strontium(111)/ruthenium monosilicide (110) / ML-r²SCAN+rVV10 (remark: this method failed a lab check) / interfacial cleavage energy: 2.11 J/m2
tetragonal Sr2PdSi2O7 (space group No. 113) / ML-r²SCAN+U, with HSE06's ε∞ / total (electronic + ionic) dielectric constant: 8.1
Sr8CoPd2 (space group C2/m) / ML-r²SCAN+rVV10 / bare plasma frequency ωpl: 1.77 eV
RhCd3O8 (space group P-1), at 300 K / ML-r²SCAN+U+rVV10 / isotope-pure lattice thermal conductivity (LTC): 3.7 W/mK
Immm CsS(011)/Fm-3m tantalum nitride (100) stack / ML-r²SCAN+rVV10 (remark: this method failed a lab check) / work of separation (WoS): 0.44 J/m2
As15Sb49Se36 glass (at.%) / ML-r²SCAN with HSE06's shift (remark: a learned potential made the glass; this method failed a lab check) / predicted optical gap E_opt from Tauc extrapolation: 0.59 eV
(211) Cr3Si-type Nb3Sb surface / ML-r2SCAN meta-GGA / surface energy: 2.07 J/m2
Co2MoN3 (space group Imm2), (010) surface / ML-r2SCAN meta-GGA / electron work function: 4.78 eV
Sc2Ge2O7 (space group Fd-3m) / ML-DD-r²SCANH / predicted Eg: 6.53 eV
trigonal Cs3HBr2 (space group No. 164) / ML-r²SCAN+rVV10 / effective hole mass: 9.5 m_e
trigonal YV5Co3 (space group No. 156) / ML-r2SCAN meta-GGA / bare plasma frequency ωpl: 2.12 eV
lutetium monosilicide/gallium nitride (0001) / ML-r2SCAN meta-GGA / interfacial energy per unit area (γ_int): 0.12 J/m2
monoclinic Ni8Te3P6O32 (space group No. 5) / ML-HSE06 hybrid DFT / predicted Eg: 3.39 eV
(Ta2O5)0.46(Bi2O3)0.28(Al2O3)0.14(Nb2O5)0.12 glass / ML-r²SCAN+rVV10 (remark: a learned potential made the glass) / per-atom formation energy: -2.67 eV per atom
triclinic CsLi3MgAs2 (space group No. 1), Li_Cs / an ML model of the study of a defect (r²SCAN, against HSE06's band edges) (remark: further charges may be stable) / formation energy of the defect with the Fermi level at mid-gap, under growth conditions that favour it: 0.75 eV
Ge0.75Si0.25–Ge0.5625Si0.4375 heterointerface on a (001) Ge substrate / ML-HSE06+SOC (remark: this method failed a lab check) / barrier height for holes going from Si0.25Ge0.75 to Si0.4375Ge0.5625: 0.10 eV
monoclinic MgTaF5 (space group No. 14) / ML-HSE06 hybrid DFT / predicted Eg: 2.36 eV
hafnium disulfide monolayer supported on dicalcium nitride / ML-r²SCAN+rVV10 with HSE06 band edges (remark: this method failed a lab check) / φBn: 0.17 eV
P6_3mc gallium nitride (11-20)/P4_2/mnm germanium dioxide (110) stack / ML-r²SCAN+rVV10 (remark: this method failed a lab check) / work of separation (WoS): 0.93 J/m2
P4_2/mnm titanium dioxide (110)/Pnma yttrium fluoride (010) stack / ML-r²SCAN+rVV10 (remark: this method failed a lab check) / work of separation (WoS): 0.70 J/m2
tetragonal Cu2Se6SO (space group No. 82), V_Se⁰, in the selenium-rich limit / ML-r2SCAN meta-GGA / formation enthalpy: 0.54 eV
(331) cubic LiYTiAl surface (space group No. 216) / ML-r2SCAN meta-GGA / surface energy: 1.26 J/m2
KAs8S12(AsF6) (space group Pmmm) / ML-HSE06 hybrid DFT / optical permittivity ε_opt: 4.25
crystalline Ta3TiN4–a-HfO2 interface / ML-r2SCAN meta-GGA (remark: a learned potential made the glass) / unrelaxed interfacial separation energy per unit area: 1.28 J/m2
orthorhombic NdPtSn (space group No. 62) / ML-r2SCAN meta-GGA / G-modulus: 42.6 GPa
trigonal BiZrSbO6 (space group No. 163) / ML-r2SCAN meta-GGA (remark: without LO-TO splitting) / highest-frequency Γ mode without LO–TO splitting: 677 cm⁻¹
orthorhombic LaV2O6(IO3) (space group No. 57) / ML-r2SCAN meta-GGA / effective hole mass: 5.5 m_e
monoclinic Cd2InGaAs8 (space group No. 14) / ML-G0W0 with spin-orbit coupling / predicted Eg: 0.79 eV
Sr0.5Pb0.5Zr0.25Hf0.75O3/LaYO3 on NdScO3(001) / an ML model of a dielectric-dependent hybrid+SOC (remark: this method failed a lab check) / barrier height for electrons going from Sr0.5Pb0.5Zr0.25Hf0.75O3 to LaYO3: 2.19 eV
scandium trialuminide (111)/dinickel silicide (210) / ML-r²SCAN+rVV10 (remark: this method failed a lab check) / interfacial cleavage energy: 3.11 J/m2
(Ga2O3)0.504(TiO2)0.376(SiO2)0.12 glass / ML-r2SCAN meta-GGA (remark: a learned potential made the glass) / static dielectric constant: 13.1
SnO2–In2O3–ZnO glass (85.9 mol% SnO2, 8.7 mol% In2O3, 5.4 mol% ZnO) / ML-r²SCAN+rVV10 (remark: a learned potential made the glass) / per-atom formation energy: -1.74 eV per atom